Machine-learning estimates, not calculations

monoclinic HfO₂, Fe atom occupying a Hf lattice site complexed with a Fe atom occupying a Hf lattice site (FeHf–FeHf) by ML-estimated HSE06 hybrid DFT -> pair binding energy for neutral defects (isolated defects minus complex) 0.33 eV